Approximate values from a learned model for materials that may not exist (not calculations).

ML-r2SCAN+rVV10 with HSE06 band edges run on Ru(0001) on ZrO2-ended BaZrO3(001) (cubic perovskite structure) finished: n-type barrier height = 1.8 eV
ML-r2SCAN+U run on CuCr3Mg3PO16 (P-1) finished: electron band mass = 17 m_0
ML-r2SCAN+rVV10 run on Zn2SiTe4 (I-42m), (001) slab finished: surface energy γ = 0.5 J m-2
ML-r2SCAN with HSE06's shift run on amorphous Sn58Si21Zn21 oxide (remark: a learned potential made the glass; this method failed a lab check) finished: predicted Tauc optical gap = 2.7 eV
ML-r2SCAN+rVV10 with HSE06 band edges run on I-4 ZnGa2Se4 (100) contacted by P63/mmc Mo2GaC (0001) (remark: this method failed a lab check) finished: n-type barrier height = 1.4 eV
ML-GW (G0W0@r2SCAN) run on NiSiN2 (Pna21) finished: predicted VBM–CBM gap = 1.9 eV
ML-r2SCAN+rVV10 run on RbAuGeS3 (C2/m) finished: hole effective mass m_p* = 1.0 m_0
ML-r2SCAN+rVV10 with HSE06 band edges run on ilmenite-type MgTiO3 (0001) covered by Rh (001) finished: n-type barrier height = 2.0 eV
ML-r2SCAN+rVV10 run on AlSr2CN (Pna21) finished: shear modulus = 36 GPa
ML-r2SCAN+rVV10 run on I-42m Cu2CdSnTe4 (001) grown on P-6m2 WC (10-10) (remark: this method failed a lab check) finished: work of separation (WoS) = 1.1 J m-2
ML-HSE run on Mn4HfCa2TeO12 (R3m) finished: predicted VBM–CBM gap = 2.5 eV
ML-PBEsol+U run on CrAuS2 (R-3m) finished: static dielectric constant = 11
ML-r²SCAN run on a-Al2O3–crystalline Ir3Ru interface, with 4.5 O/nm² at the interface (remark: a learned potential made the glass; this method failed a lab check) finished: gate electrode EWF = 5.9 eV
ML-HSE run on CdBe3S4 (R3m), (0001) surface, from the bulk band edges finished: ionization potential = 5.4 eV
ML-r²SCAN run on PtLaGe2 (Immm) finished: Drude plasma energy ħΩ_p = 3.2 eV
ML-r2SCAN+rVV10 run on R-3m RbSmS2 (10-14) grown on P-43m Cu3VSe4 (100) (remark: this method failed a lab check) finished: work of separation (WoS) = 0.9 J m-2